Estimates, from a fitted model

For each compound: ML-estimated volume per atom [Å³ per atom]; ML-estimated heat of formation [eV atom⁻¹]
Cs2UMn3Se6 = 30.1 -1.26
Sr$_{4}$U$_{3}$Ge$_{5}$Se$_{8}$S$_{3}$ = 25.7 -1.45
USiTe = 24.3 -0.77
Se$_{3}$SrTh = 28.6 -2.11
Sr$_{4}$ThMn$_{3}$O$_{12}$ = 12.58 -2.86
Th3Co3Bi4 = 23.4 -0.59
ThTiSn = 24.9 -0.55
Ga2Po2Cl7 = 30.1 -1.01
PuIrTeO$_{7}$ = 12.91 -1.82
U$_{2}$Si$_{4}$Rh$_{3}$ = 16.34 -0.85
Th$_{4}$Gd$_{2}$MgHg$_{2}$O$_{12}$F$_{2}$ = 14.77 -3.45
UOCl = 18.64 -3.01
Cs2ThAs2S8 = 29.6 -1.05
ThAu = 25.1 -0.70
KTh$_{2}$V$_{3}$O$_{12}$ = 15.14 -3.03
UH8C4Br2O3 = 12.94 -0.76
K4Th2Te17F5 = 31.3 -1.24
Th$_{9}$Hg$_{2}$H$_{2}$AuBr$_{4}$Cl$_{3}$ = 25.6 -1.27
Sr$_{2}$ZnUO$_{6}$ = 13.83 -3.09
BaUH$_{4}$Se$_{4}$Cl$_{4}$ = 23.2 -1.18
Hf$_{2}$ThCo$_{3}$F$_{21}$ = 14.19 -3.18
UCu (Pm$\bar{3}$m) = 18.54 0.04
Ba$_{2}$UO$_{3}$ = 19.00 -3.03
Cs$_{2}$O$_{9}$Si$_{2}$Th$_{2}$ = 16.86 -3.36
NpAgSO5 = 14.71 -1.95
Eu$_{2}$K$_{4}$O$_{16}$Si$_{4}$U = 15.03 -3.12
AmCoP2 = 16.84 -1.03
Pu$_{2}$Th = 25.7 -0.16
ThNiAsO = 16.38 -2.10
USi$_{5}$ = 17.24 -0.24
Np0.3U0.7 (P42nm) = 20.8 -0.05
Th$_{4}$MgGe$_{4}$Rh$_{2}$ = 22.1 -0.90